CuAu (101) bonded to SiC (10−10) (4H structure) was studied in ML-r²SCAN+rVV10 with HSE06 band edges, where its electron barrier equals 1.83 eV.

Within ML-r²SCAN+rVV10 with HSE06 band edges, Re (0001) bonded to In<sub>2</sub>O<sub>3</sub> (110) (bixbyite structure) is found to have an electron barrier of -0.33 eV.

Pb (111) bonded to BeAl<sub>2</sub>O<sub>4</sub> (101) (olivine structure) was studied in ML-r²SCAN+rVV10 with HSE06 band edges, where its electron barrier equals 4.52 eV.

K (110) bonded to BeAl<sub>2</sub>O<sub>4</sub> (100) (olivine structure) was studied in ML-r²SCAN+rVV10 with HSE06 band edges, where its electron barrier equals 3.82 eV.

Within ML-r²SCAN+rVV10 with HSE06 band edges, Ca (001) bonded to La<sub>2</sub>SiO<sub>5</sub> (100) (X1 oxyorthosilicate structure) is found to have an electron barrier of 1.20 eV.

Sr(111) on CaO(110) (rock salt structure) was studied in ML-r²SCAN+rVV10 with HSE06 band edges, where its electron barrier equals 1.17 eV.

Cu (111) bonded to CaZrO<sub>3</sub> (001) (orthorhombic perovskite structure) was studied in ML-r²SCAN+rVV10 with HSE06 band edges, where its electron barrier equals 1.91 eV.

Within ML-r²SCAN+rVV10 with HSE06 band edges, Os(0001) on Nb2O5(111) (B-type pentoxide structure) is found to have an electron barrier of 0.76 eV.

Sb(0001) on ZrO2(210) (polar orthorhombic hafnia structure) was studied in ML-r²SCAN+rVV10 with HSE06 band edges, where its electron barrier equals 2.46 eV.

Ta (110) bonded to Si<sub>2</sub>N<sub>2</sub>O (110) (sinoite structure) was studied in ML-r²SCAN+rVV10 with HSE06 band edges, where its electron barrier equals 3.62 eV.

Within ML-r²SCAN+rVV10 with HSE06 band edges, Cu (111) bonded to ZnWO<sub>4</sub> (010) (wolframite structure) is found to have an electron barrier of 0.67 eV.

Within ML-r²SCAN+rVV10 with HSE06 band edges, CuZn (110) bonded to Sr-terminated SrHfO<sub>3</sub> (101) (orthorhombic perovskite structure) is found to have an electron barrier of 2.57 eV.

Ir (001) bonded to AlPO<sub>4</sub> (10−12) (berlinite structure) was studied in ML-r²SCAN+rVV10 with HSE06 band edges, where its electron barrier equals 3.45 eV.

La(111) on LaScO3(100) (orthorhombic perovskite structure) was studied in ML-r²SCAN+rVV10 with HSE06 band edges, where its electron barrier equals 1.34 eV.

Within ML-r²SCAN+rVV10 with HSE06 band edges, Sb (0001) bonded to AlPO<sub>4</sub> (10−12) (berlinite structure) is found to have an electron barrier of 2.64 eV.

Within ML-r²SCAN+rVV10 with HSE06 band edges, Ag (111) bonded to Sn-terminated SrSnO<sub>3</sub> (010) (orthorhombic perovskite structure) is found to have an electron barrier of 1.04 eV.